Estimates, from a fitted model

Columns: ML-estimated thermal conductivity k [W m⁻¹ K⁻¹]; ML-estimated formation enthalpy per atom [eV/atom]
Bi₀.₇₇Sb₁.₂₃Te₃: 1.2 -0.13
Mg₀.₄Sn₀.₆Te: 0.8 -0.56
TaBr₄.₉₅Cl₀.₀₅: 0.70 -1.01
Pd0.98Rh0.02: 64 -0.01
Hf₀.₇₉Ti₀.₂₁Te₂: 1.6 -0.90
O₂TlV (Pm): 2.7 -1.88
GdOSbSe2: 1.5 -1.70
BaIn₂S₆Si: 0.77 -1.19
Ni₀.₆Sr₀.₄F₂: 2.9 -3.02
BiKSc (F4̄3m): 2.2 -0.59
Se2O: 2.6 -0.33
Bi₅O₁₂Tb₃: 1.5 -2.25
Al₃Be₂Dy₉S₂₀: 1.3 -1.99
Mg₂Ge₀.₁₄Si₀.₈₆: 4.4 -0.25
Gd₂O₆S: 3.3 -3.02
Ba₂FeLuO₆: 3.0 -2.79
InS₃Si: 1.6 -0.77
AlSnCl3 (Pnma): 0.9 -1.39
As₇BaNi₃: 10 -0.44
Li3PrSb2: 2.1 -0.92
Fe₂Si₀.₇Ge₀.₃O₄: 2.6 -2.07
Zr0.55Ti0.45NiSb: 5.1 -0.67
NaSmNiWS6: 1.2 -1.15
AgKS (Cmc2₁): 1.0 -0.79
Cs2CaSe2(H2O)2: 0.9 -1.37
Zn₀.₈₅Mg₀.₁₅Cr₂O₄: 8 -2.34
SrFPb0.3Ca0.7BiS3: 0.75 -1.82
Zr₀.₆₃Ti₀.₃₇CoSb: 12 -0.73
Lu2Br3: 1.2 -1.72
AlSe₃Tl₃: 0.39 -0.59
AuNbS₂: 10 -0.89
Ba3Li6Ho2InSb7: 1.4 -0.93